Machine-learning estimates, not calculations

formula; theory; remark; work of separation (WoS) [J/m2]
Pnma Ir2Si(010) on Ia-3 Dy2O3(110); ML-predicted r2SCAN+rVV10; this method failed a lab check: work of separation; 1.7
trigonal CaO2H2 (0001)/tetragonal La2Pd2O5 (110) stack; ML-predicted r2SCAN+rVV10; -; 1